These notes report only estimates from a machine-learned model of what the named methods would give, not calculations or measurements. Some random noise has been added.

Entry for the Pt–In complex (Pt<sub>Ce</sub>–In<sub>Ce</sub>) in fluorite CeO<sub>2</sub>: estimated HSE06 hybrid DFT binding energy of the complex for neutral defects (isolated defects minus complex) = about 0.3 eV.
Entry for an interface between Y5Ge3 (Mn5Si3 type) and Si (100) containing a single W interstitial (remark: an idealized interface): estimated r2SCAN meta-GGA segregation energy (best interface site versus semiconductor bulk, negative values favour pile-up) = -2.2 eV.
Applied to the zinc-tantalum pair (Zn_Ge–Ta_Ge) in zincblende SiGe (modeled as an ordered alloy), estimated HSE06 hybrid DFT gives the E_bind (neutral defects, isolated defects minus complex) as about 1.4 eV.
The value we adopt for the estimated r2SCAN meta-GGA best-site segregation energy (interface minus semiconductor interior) of the Ru_i defect sitting between the TiPt3 film and the Si (110) surface (remark: an idealized interface) is -1.76 eV.
The estimated HSE06 hybrid DFT functional places the incremental interstitial binding energy for a monovacancy with four Be substituted in its first shell in diamond-cubic Ge (Fd-3m) after capturing one Ni atom in an interstitial position (remark: all defects neutral) at 1.3 eV.
Turning to a pair made of a platinum interstitial defect and substitutional chlorine on the oxygen site in α-stannous oxide, the estimated HSE06 hybrid DFT complex binding energy (energy cost of separating the pair) for neutral defects amounts to about 0.58 eV.
This section concerns Zr_i-Cd_Al in zinc-blende aluminium arsenide, whose association energy (neutral defects, energy cost of separating the pair) in estimated HSE06 hybrid DFT is about 2.78 eV.
The estimated HSE06 hybrid DFT functional places the overall cluster binding energy (all species neutral, positive when more stable than the fully separated parts) for a vacancy with two N and two Bi on neighbouring lattice sites in diamond cubic silicon (Fd3̄m) at 8.72 eV.
The estimated r²SCAN+rVV10 relaxed work of adhesion for an interface holding 8.1 atoms/nm² of N between Tl (0001) and PtCoO2 (11-20) (remark: this method has passed no lab check, and failed one on pairs that react) is 0.4 J/m2.
Entry for the Bi (0001)/W-terminated W2B (001) stack with Zr at a coverage of 2.43 ML between the layers (remark: this method has passed no lab check, and failed one on pairs that react): estimated r²SCAN+rVV10 film-substrate work of separation (including relaxation, with the impurity remaining on the surface where it is more stable) = 3.2 J/m2.
The estimated HSE06 hybrid DFT data give the binding energy (energy cost of separating the pair) for neutral defects for the (Pt_i–Au_i) defect complex in germanium as 0.9 eV.
Estimated HSE06 hybrid DFT predicts the capture energy (drop in energy on adding one neutral interstitial to the neutral cluster) for Nb at an interstitial site added to a single SeV defect in diamond-cubic Ge (Fd-3m) to be about 2.6 eV.
